Machine-learning estimates, not calculations

The (C_O–Lu_Hf) defect complex in o-hafnium oxide in Pca2₁, orthorhombic was studied in estimated HSE06 hybrid DFT, where its pair binding energy for C_O•••• + Lu_Hf′ -> (C_O–Lu_Hf)••• (isolated defects minus complex) equals 0.89 eV.

The (Ga_Sn–Nb_Sn) defect complex in alpha-tin monoxide was studied in ML-HSE06 hybrid DFT, where its pair binding energy for Ga_Sn′ + Nb_Sn• -> (Ga_Sn–Nb_Sn)× (isolated defects minus complex) equals 0.3 eV.

The (C_As–Li_In) defect complex in CuAu-I ordered InGaAs₂ (ordered alloy structure) was studied in ML-HSE06 hybrid DFT, where its pair binding energy for C_As′ + Li_In× + h⁺ -> (C_As–Li_In)× (isolated defects minus complex) equals 0.12 eV.

Within ML-estimated HSE06 hybrid DFT, the (Se_O–Sn_Si) defect complex in alpha-quartz silica is found to have a pair binding energy for Se_O• + Sn_Si× -> (Se_O–Sn_Si)• (isolated defects minus complex) of 0.69 eV.

The (P_N–Cᵢ) defect complex in hexagonal gallium nitride was studied in ML-HSE06 hybrid DFT, where its pair binding energy for P_N• + Cᵢ•• + h⁺ -> (P_N–Cᵢ)•••• (isolated defects minus complex) equals 1.08 eV.

The (Zr_B–Kᵢ) defect complex in cubic boron arsenide in F4̄3m, cubic was studied in ML-HSE06 hybrid DFT, where its pair binding energy for Zr_B• + Kᵢ• -> (Zr_B–Kᵢ)•• (isolated defects minus complex) equals -0.17 eV.

The (Ge_Al–P_N) defect complex in wurtzite aluminum nitride in P6₃mc, hexagonal was studied in ML-predicted HSE06 hybrid DFT, where its pair binding energy for Ge_Al• + P_N× -> (Ge_Al–P_N)• (isolated defects minus complex) equals 0.46 eV.

Within surrogate HSE06 hybrid DFT, the (Ag_Ge–Be_Si) defect complex in zinc-blende SiGe (ordered alloy structure) is found to have a pair binding energy for Fermi level at the conduction band minimum (isolated defects minus complex) of -0.43 eV.